Source of all values: a machine-learned model estimating the named method's output, not calculations or measurements. Some random noise has been added.

If ML-predicted HSE06 hybrid DFT is used for the vacancy-dopant cluster Mg3BeV in Si, the resulting total association energy (energy released when the vacancy and all dopants come together, all species neutral) is 5.9 eV.
Property: Eb for neutral pair from neutral constituents (isolated defects minus complex); system: the Co–Fe complex (Co_Ge–Fe_i) in diamond-cubic germanium; ML-predicted HSE06 hybrid DFT value: 1.57 eV.
Question: For interstitial Cl next to interstitial F in diamond-cubic Ge (Fd-3m), what is the binding energy of the complex (neutral defects, > 0 is attractive) in ML-predicted HSE06 hybrid DFT? Answer: about 0.6 eV.
[ML-predicted HSE06 hybrid DFT] The capture energy (drop in energy on adding one neutral interstitial to the neutral cluster) for a dopant-vacancy complex of composition Be2V in Si-I after capturing an interstitial zirconium atom is about 3.55 eV.
The ML-predicted HSE06 hybrid DFT result for the binding energy (positive if they attract) (between neutral defects) of Mo on Ge's site next to Pt on Ge's site in diamond-cubic Ge (Fd-3m) is about 0.85 eV.
The table lists the ML-predicted HSE06 hybrid DFT binding energy (positive if they attract) (between neutral defects) for antimony incorporated on the germanium sublattice paired with nickel incorporated on the germanium sublattice in zinc-blende Si0.5Ge0.5 (an ordered alloy) as 1.3 eV.
With ML-predicted HSE06 hybrid DFT, the binding energy (positive if they attract) (between neutral defects) for Sr on Ge's site next to interstitial Au in diamond-cubic Ge (Fd-3m) is 1.9 eV.
The short answer is that the ML-predicted HSE06 hybrid DFT interstitial trapping energy (energy before capture minus energy after, neutral charge states throughout) for the W_i defect held at a dopant-vacancy complex of composition Si3V in α-germanium is about 4.14 eV.
Question: For an interstitial platinum atom bound to a complex of one vacancy and one Mg on adjoining lattice sites in diamond-cubic Ge (remark: all defects neutral), what is the interstitial-to-cluster binding energy in ML-predicted HSE06 hybrid DFT? Answer: 2.9 eV.
Question: For Ge containing the zinc interstitial attached to the dopant-decorated vacancy BV, what is the interstitial detachment energy (cost of moving the added interstitial far from the cluster, all species neutral) in ML-predicted HSE06 hybrid DFT? Answer: about 5.0 eV.
Based on ML-predicted HSE06 hybrid DFT, the complex binding energy (> 0 is attractive) for neutral pair from neutral constituents for manganese substituting for silicon next to gold substituting for germanium (Mn_{Si}–Au_{Ge}) in zinc blende SiGe (long-range-ordered alloy) is estimated at 0.1 eV.
If you need the binding energy (positive if they attract) (between neutral defects) for an yttrium atom occupying a germanium lattice site neighboring a zinc atom occupying a germanium lattice site in zinc-blende Si0.5Ge0.5 (alloy in an ordered configuration), ML-predicted HSE06 hybrid DFT gives about 0.91 eV.
With ML-predicted HSE06 hybrid DFT, the binding energy (positive if they attract) (between neutral defects) for a Ru–Be defect pair (Ru_{Si}–Be_{Si}) in diamond cubic silicon (No. 227) is 0.7 eV.
Turning to a platinum interstitial defect paired with fluorine substituting for silicon (Pt_{i}–F_{Si}) in zinc-blende SiGe (F-43m, ordered alloy), the ML-predicted HSE06 hybrid DFT complex binding energy (> 0 is attractive) for neutral pair from neutral constituents amounts to about 2.4 eV.
For the complex formed by a vanadium substitutional on Ge and a vanadium interstitial in zincblende SiGe (F-43m, #216, ordered mixed crystal), the ML-predicted HSE06 hybrid DFT association energy for neutral defects (energy cost of separating the pair) is 2.29 eV.
Checked the ML-predicted HSE06 hybrid DFT binding energy (positive if they attract) (between neutral defects) for a Zr_{i}-H_{i} pair in elemental silicon and got 1.59 eV.
We report the ML-predicted HSE06 hybrid DFT interstitial trapping energy (energy before capture minus energy after, neutral charge states throughout) for the complex formed when the Hf_i defect joins a monovacancy with one Mg substituted in its first shell in germanium as 2.6 eV.
